Estimated by a model fitted to DFT

Pm-3m FeNi3(111) on top of P63/mcm Ta5N6(0001) by ML-r2SCAN+rVV10 → ideal work of separation (W_sep) 3 J m⁻²
Pm-3m TiIr3(110) on Pm-3m Sc3InN(110) by ML-r2SCAN+rVV10 → ideal work of separation (W_sep) 4.1 J m⁻²
Fm-3m Rh(110) on top of F-43m GaN(100) by ML-r2SCAN+rVV10 (remark: this method failed a lab check: work of separation) → ideal work of separation (W_sep) 4.1 J m⁻²
Pca21 HfO2(110) on top of R-3m CdCN2(01-12) by ML-r2SCAN+rVV10 → ideal work of separation (W_sep) 1.7 J m⁻²
R-3m PtCoO2(01-12) on top of Im-3m Ir3Ge7(110) by ML-r2SCAN+rVV10 → ideal work of separation (W_sep) 1.9 J m⁻²
Fm-3m LuS(100) on top of Pmc21 ScAlN2(010) [wurtzite (10-10)] by ML-r2SCAN+rVV10 (remark: this method failed a lab check: work of separation) → ideal work of separation (W_sep) 1.3 J m⁻²
P63/mmc V2AlC(0001) on P-3m1 Ag2F(10-10) by ML-r2SCAN+rVV10 → ideal work of separation (W_sep) 3.2 J m⁻²
P63/mmc Zn(0001) on top of P-3m1 Sb2Te(0001) by ML-r2SCAN+rVV10 → ideal work of separation (W_sep) 0.6 J m⁻²
C2/m NbSb2(20-1) on top of Cmcm InBr(010) by ML-r2SCAN+rVV10 (remark: this method failed a lab check: work of separation) → ideal work of separation (W_sep) 0.5 J m⁻²
Cmcm YGe(111) on top of Pnnm CrB4(001) by ML-r2SCAN+rVV10 → ideal work of separation (W_sep) 2.7 J m⁻²
I4/mmm ZrH2(101) on C2/m CuAl(001) by ML-r2SCAN+rVV10 → ideal work of separation (W_sep) 2.2 J m⁻²
P63/mmc Ti3SiC2(0001) on top of Im-3m Nb(111) by ML-r2SCAN+rVV10 → ideal work of separation (W_sep) 5.1 J m⁻²
Ir(111) coating on Y2Si2O7(111) by ML-r2SCAN+rVV10 (remark: this method failed a lab check: a work of adhesion's change between two substrates) → separation work 0.9 J m⁻²
Pna21 ZnCl2(100) on top of Cmcm CaPtO3(010) by ML-r2SCAN+rVV10 → ideal work of separation (W_sep) 2.3 J m⁻²
Ba(110) coating on C49-structured TiSi2(010) by ML-r2SCAN+rVV10 (remark: this method has passed no lab check, and failed one on pairs that react) → separation work 1.8 J m⁻²
Cmcm HfGe2(010) on top of Pnma SrZrO3(010) by ML-r2SCAN+rVV10 (remark: this method failed a lab check: work of separation) → ideal work of separation (W_sep) 1.4 J m⁻²
I4/mmm In(101) on top of Fm-3m Ca(100) by ML-r2SCAN+rVV10 → ideal work of separation (W_sep) 1.5 J m⁻²
R32 Ni3S2(10-11) on top of Pnma Ir2Si(001) by ML-r2SCAN+rVV10 → ideal work of separation (W_sep) 2 J m⁻²
C2/m Al2O3(100) on top of Pm-3m KMgF3(100) by ML-r2SCAN+rVV10 → ideal work of separation (W_sep) 1.4 J m⁻²
Pm-3m VIr3(111) on top of P63/mmc Ti2GaC(0001) by ML-r2SCAN+rVV10 → ideal work of separation (W_sep) 5.7 J m⁻²
Im-3m Nb(110) on top of I-42m Cu2CdGeTe4(110) by ML-r2SCAN+rVV10 (remark: this method failed a lab check: work of separation) → ideal work of separation (W_sep) 2.6 J m⁻²
P63/mmc Hf(0001) on P63/mmc MoTe2(0001) by ML-r2SCAN+rVV10 (remark: this method failed a lab check: work of separation) → ideal work of separation (W_sep) 1.6 J m⁻²
Fm-3m SrTe(100) on top of P-3m1 La2O3(0001) by ML-r2SCAN+rVV10 → ideal work of separation (W_sep) 0.7 J m⁻²
Pm-3m TbMg(100) on top of I4/mcm Ir3Si(001) by ML-r2SCAN+rVV10 → ideal work of separation (W_sep) 4.7 J m⁻²